Estimates, from a fitted model

compound | ML-estimated band gap [eV]
La0.4Bi1.6S3 0.88
P2Ni0.97Si0.03 0.63
Tm(BrO3)3 5.05
Pd(ClO3)2 2.38
SnH5CI2.55Br0.45N2 1.68
La2Mg2IO9 3.70
MnAsS3 2.10
Tl1.25Ag0.75InGaSe4 1.61
KGdGeSSe3 2.57
CuSbPbTe2.34Se0.66 [Pmn21] 0.45
Sn0.09TePb0.91 0.22
Cr2GeTe4 0.31
PrPSe4 2.00
Zn4SiSe6 2.73
Eu3P0.03As3.97S9 1.69
BiH56I9N4O24 2.97
Cs0.95Li0.05NiCl3 3.51
Al3As0.92P0.08Te3 [Cm] 1.76
AlZnGaS4 3.91
YbNdSi2O7 4.09
NaPrSe3 1.62
CsZr0.8Mo1.2O6 3.59
CoNiP4S12 1.82
CdO2 3.62